# Surrogate-model predictions for real and hypothetical materials (not simulated directly)

Within ML-HSE06 + spin-orbit coupling, the In$_{0.5625}$Al$_{0.4375}$As$_{0.5625}$Sb$_{0.4375}$/InP heterojunction, (001) orientation, at the in-plane lattice constant of InP (remark: this method failed a lab check) is found to have a ΔE$_{c}$ (InP relative to In$_{0.5625}$Al$_{0.4375}$As$_{0.5625}$Sb$_{0.4375}$) of -0.36 eV.

the ZnTe/AlSb$_{0.5625}$As$_{0.4375}$ heterojunction, (110) orientation, at the in-plane lattice constant of InP was studied in ML-HSE06 + spin-orbit coupling (remark: this method failed a lab check), where its ΔE$_{c}$ (AlAs$_{0.4375}$Sb$_{0.5625}$ relative to ZnTe) equals -0.44 eV.